compound, space group, method, remark, result
Ge₂₇.₃Ga₇.₃O₆₅.₅ glass, -, ML-DFT-r2SCAN, a learned potential made the glass, static dielectric constant 6.70
TiAl(101)–B-type pentoxide-structured Ta₂O₅(110) interface, -, ML-r²SCAN+rVV10 with HSE06 band edges, -, electron barrier 0.75 eV
"MgSeTe (Te fraction 0.1875)/AlGaP (Al fraction 0.375) heterojunction, pseudomorphic on InP(001)", -, ML-HSE06 + SOC, this method failed a lab check, hole barrier from the first layer into the second -0.95 eV
ordered Ta₀.₅Nb₀.₅Au₂, "Cmmm, #65", ML-DFT-r2SCAN, -, plasma frequency 4.96 eV